Surrogate-model predictions

Crystal, Theory, Remark, W_sep [J m-2]
tetragonal TiSb2 (101)/hexagonal Ta4AlC3 (0001) interface, ML-estimated r2SCAN+rVV10, -, 3.28
cubic Co (110)/monoclinic ZrTe3 (10-1) interface, ML-estimated r2SCAN+rVV10, -, 1.9
Fm-3m PrH2(111) on P21/m TaSe3(001), ML-estimated r2SCAN+rVV10, -, 1.51
orthorhombic Si2CN4 (100)/rhombohedral AlF3 (01-12) interface, ML-estimated r2SCAN+rVV10, -, 0.87
orthorhombic perovskite-type LaScO3 (010) covered by NiAl (110), ML-estimated r2SCAN+rVV10, this method failed a lab check: a work of adhesion's change between two substrates, 1.5
orthorhombic Sb2S3 (100)/tetragonal AgAlS2 (101) interface, ML-estimated r2SCAN+rVV10, -, 0.27
tetragonal ZrS (001)/tetragonal Ca4As2O (001) interface, ML-estimated r2SCAN+rVV10, this method failed a lab check: work of separation, 0.43
hexagonal TaGe2 (0001)/orthorhombic Ca2Ge (100) interface, ML-estimated r2SCAN+rVV10, this method failed a lab check: work of separation, 1.49
tetragonal HfSiS (001)/cubic ZnAl2S4 (100) interface, ML-estimated r2SCAN+rVV10, this method failed a lab check: work of separation, 0.38
I4/mcm CoSn2(101) on P63/mmc Cr2AlC(10-10), ML-estimated r2SCAN+rVV10, -, 1.83
P63/mcm Ta5N6(10-10) on I-42m Zr3GeO8(001), ML-estimated r2SCAN+rVV10, this method failed a lab check: work of separation, 2.78
Pa-3 SrN2O6(100) on I41/a BaWO4(001), ML-estimated r2SCAN+rVV10, -, 0.69
I4/mcm CoSn2(101) on Pmn21 Cu2MgSiSe4(010), ML-estimated r2SCAN+rVV10, this method failed a lab check: work of separation, 0.69
cubic Nb (110)/cubic Cu3Au (110) interface, ML-estimated r2SCAN+rVV10, -, 3.79
orthorhombic TiSi (210)/tetragonal TaP (001) interface, ML-estimated r2SCAN+rVV10, -, 3.97
hexagonal Zr3Al3C5 (0001)/rhombohedral CrGeTe3 (0001) interface, ML-estimated r2SCAN+rVV10, this method failed a lab check: work of separation, 1.41
hexagonal YCo5 (0001)/trigonal La2O2Se (0001) interface, ML-estimated r2SCAN+rVV10, this method failed a lab check: work of separation, 1.38
hexagonal NdGa2 (0001)/hexagonal Re (0001) interface, ML-estimated r2SCAN+rVV10, -, 3.61
orthorhombic Nb2B3 (010)/cubic Sr3SnO (100) interface, ML-estimated r2SCAN+rVV10, -, 1.93
F-43m GaSb(110) on P2/c Lu2WO6(001), ML-estimated r2SCAN+rVV10, -, 0.7
orthorhombic ZrSi2 (001)/rhombohedral Th3N4 (01-15) interface, ML-estimated r2SCAN+rVV10, this method failed a lab check: work of separation, 1.48
cubic Ni3Si (111)/rhombohedral KErTe2 (10-14) interface, ML-estimated r2SCAN+rVV10, this method failed a lab check: work of separation, 1.39
P-6m2 MoC(10-10) on P212121 As2O5(100), ML-estimated r2SCAN+rVV10, this method failed a lab check: work of separation, 1.92
cubic ZrRu (110)/orthorhombic W2C (010) interface, ML-estimated r2SCAN+rVV10, -, 4.63